La6AsS5 (C2/m) by ML-r2SCAN+rVV10 -> free-carrier plasma energy without interband screening 4.8 eV
Mn2Cu4GaSn (R-3m) by ML-r2SCAN -> free-carrier plasma energy without interband screening 6.1 eV
Nb8Fe (I4/mmm) by ML-r2SCAN -> free-carrier plasma energy without interband screening 5.6 eV
Ho3GaN (Pm-3m) by ML-r2SCAN -> free-carrier plasma energy without interband screening 3.4 eV
UCo4Zn (F-43m) by ML-r2SCAN -> free-carrier plasma energy without interband screening 2.8 eV
SrBaNiSi (R3m) by ML-r2SCAN+rVV10 -> free-carrier plasma energy without interband screening 2.8 eV
LaPd4CrAl2 (R-3m) by ML-r2SCAN -> free-carrier plasma energy without interband screening 3.6 eV
Ca2Pd3Sb (Fmmm) by ML-r2SCAN -> free-carrier plasma energy without interband screening 3.4 eV
La2AgCd3 (P-3m1) by ML-r2SCAN -> free-carrier plasma energy without interband screening 2.9 eV
Dy2NiGa8 (P4/mmm) by ML-r2SCAN -> free-carrier plasma energy without interband screening 5.4 eV
La4HfPSe2 (P2/m) by ML-r2SCAN+rVV10 -> free-carrier plasma energy without interband screening 2.6 eV
BaYPt2Zn2 (P-3m1) by ML-r2SCAN -> free-carrier plasma energy without interband screening 4.3 eV